KNa2YBr6 (space group R3), at a temperature of 300 K; ML-r2SCAN+rVV10; kL (no isotope scattering) 0.52 W m-1 K-1